Approximate values: calculated results with some random noise added.

With approximate HSE06, the binding energy (positive if they attract) (H_i(+1) + O_i(-2) → H_i–O_i(-1)) for interstitial H next to interstitial O in monoclinic HfO2 (P21/c) is about 1.5 eV.
Estimated binding energy (positive if they attract) (Cl_S(+1) + v_S(+2) → Cl_S–v_S(+3)) for the vacancy-Cl pair (Va_{S}–Cl_{S}) in zinc-blende ZnS (approximate HSE06): about -0.94 eV.
According to approximate HSE06, the binding energy (positive if they attract) (Be_B(-1) + Mg_B(+1) → Be_B–Mg_B(0)) for Be on B's site next to Mg on B's site in h-BN (P63/mmc) (remark: Be_B–Mg_B(0) has rearranged away from the named sites) equals about 1.11 eV.
According to approximate HSE06, the binding energy (positive if they attract) (C_O(+3) + Cl_O(+1) → C_O–Cl_O(+4)) for the Cl-C pair (Cl_{O}–C_{O}) in m-zirconia (remark: a level of C_O–Cl_O may be missing) equals 0.3 eV.
Going by approximate HSE06, the binding energy (positive if they attract) (Si_Ga(+1) + v_Ga(-3) → Si_Ga–v_Ga(-2)) for the vacancy-Si pair (Va_{Ga}–Si_{Ga}) in 3C-gallium phosphide (remark: Si_Ga–v_Ga can rearrange into a lower defect; v_Ga can rearrange into a lower defect) should be about 1.8 eV.
For the Ta-S pair (Ta_{Hf}–S_{O}) in m-hafnium oxide (remark: some electrons of S_O–Ta_Hf(-2) may be the host's own; a level of S_O–Ta_Hf may be missing), the binding energy (positive if they attract) (S_O(-1) + Ta_Hf(-1) → S_O–Ta_Hf(-2)) at the approximate r²SCAN level of theory is 0.75 eV.
With exchange and correlation described by approximate HSE06, the binding energy (positive if they attract) (C_O(+6) + F_i(-1) → C_O–F_i(+5)) for the F-C pair (F_{i}–C_{O}) in monoclinic hafnium oxide (P2_1/c) (remark: C_O–F_i(+5) can rearrange into a lower defect; C_O–F_i(+5) may not be converged; C_O–F_i can rearrange into a lower defect; the host may rearrange around C_O(+6); C_O(+6) may not be converged; F_i can rearrange into a lower defect) is about 1.55 eV.
As for the Si-P pair (Si_{Ge}–P_{Ge}) in alpha-quartz germanium dioxide (remark: P_Ge–Si_Ge(-1) has rearranged away from the named sites; the host may rearrange around P_Ge–Si_Ge(-1); the host may rearrange around P_Ge(-1)), the binding energy (positive if they attract) (P_Ge(-1) + Si_Ge(0) → P_Ge–Si_Ge(-1)) with approximate r²SCAN comes out at about 0.19 eV.
For the S-C pair (S_{O}–C_{O}) in α-quartz silica, approximate PBE0 gives the binding energy (positive if they attract) (C_O(0) + S_O(0) → C_O–S_O(0)) as about 0.6 eV.
For the binding energy (positive if they attract) (Si_Zr(0) + F_i(-1) → Si_Zr–F_i(-1)) of Si on Zr's site next to interstitial F in monoclinic ZrO2 (P21/c) (remark: Si_Zr–F_i can rearrange into a lower defect; F_i can rearrange into a lower defect), approximate PBE0 yields 0.7 eV.
The binding energy (positive if they attract) (As_Te(+1) + As_Te(+1) → As_Te–As_Te(+2)) obtained with approximate HSE06 for the As-As pair (As_{Te}–As_{Te}) in sphalerite-type cadmium telluride (remark: the host may rearrange around As_Te(+1)) is 0.56 eV.
The table lists the approximate PBE0 binding energy (positive if they attract) (Al_Ge(-1) + v_O(0) → Al_Ge–v_O(-1)) for the vacancy-Al pair (Va_{O}–Al_{Ge}) in alpha-quartz germanium dioxide (P3_121) as -0.3 eV.
Approximate HSE06 predicts the binding energy (positive if they attract) (Fermi level at the conduction band's bottom) for the Se-Be pair (Se_{As}–Be_{Ga}) in zinc-blende gallium arsenide (F-43m) to be about 0.5 eV.
If approximate HSE06 is used for the vacancy-Ti pair (Va_{Hf}–Ti_{Hf}) in monoclinic hafnium oxide (P2_1/c) (remark: Ti_Hf–v_Hf(-4) may not be converged; Ti_Hf–v_Hf can rearrange into a lower defect; v_Hf(-4) may not be converged), the resulting binding energy (positive if they attract) (Ti_Hf(0) + v_Hf(-4) → Ti_Hf–v_Hf(-4)) is 0.04 eV.
In approximate r²SCAN, the binding energy (positive if they attract) (Y_Ca(-1) + Y_Ca(+1) → Y_Ca–Y_Ca(0)) associated with the Y-Y pair (Y_{Ca}–Y_{Ca}) in α-calcium fluoride (remark: the host may rearrange around Y_Ca–Y_Ca(0); the host may rearrange around Y_Ca(-1)) is 0.9 eV.
Method: approximate r²SCAN; property: binding energy (positive if they attract) (Be_B(-1) + C_As(-1) → Be_B–C_As(-2)); structure: the C-Be pair (C_{As}–Be_{B}) in c-boron arsenide; value: about -0.50 eV.
